Values estimated by a neural network (not calculations)

With ML-r2SCAN with HSE06 band edges, we obtain for PtSn4 in contact with 4H-SiC(000-1) (remark: this method failed a lab check) an electron barrier of 2.28 eV.

With ML-r2SCAN with HSE06 band edges, we obtain for YNi on Ga2AsSb(110) (remark: this method failed a lab check) an electron barrier of 0.03 eV.